Ba0.5Ca0.5GeO3/lead metagermanate heterojunction, (001) orientation, at the in-plane lattice constant of KTa0.75Sb0.25O3; an ML model of a dielectric-dependent hybrid+SOC (remark: this method failed a lab check); barrier height for electrons going from Ba0.5Ca0.5GeO3 to PbGeO3: -0.4 eV
B13C2(01-15) on top of silica(001) [P4_12_12]; ML-r²SCAN+rVV10 with HSE06 band edges (remark: this method failed a lab check); Schottky barrier height for electrons: 3.2 eV
Mg0.125Zn0.875O/Al0.25Ga0.75N heterojunction, (0001) orientation, at the in-plane lattice constant of In0.3125Ga0.6875N; ML-HSE06+SOC (remark: this method failed a lab check); barrier height for electrons going from Mg0.125Zn0.875O to Al0.25Ga0.75N: 0.3 eV
CsNa11Nb12O24 in P-3; ML-r2SCAN; E_form: -2.4 eV/atom
RuRh2 in Immm; ML-PBEsol+SOC; intrinsic resistivity at 300 K: 8 uOhm cm
Cu3Au(111)/Ti-terminated titanium aluminum carbide 312 (0001) stack; ML-r²SCAN+rVV10 (remark: this method failed a lab check); work of separation: 4.1 J m-2
C10H9NO2Se in P-1, at 300 K; ML-r²SCAN+rVV10; phonon thermal conductivity of the isotopically pure crystal: 1.5 W/mK
Ti3PtN in R-3c, (0001)-oriented surface; ML-r2SCAN; O adsorption energy (r2SCAN): -3.2 eV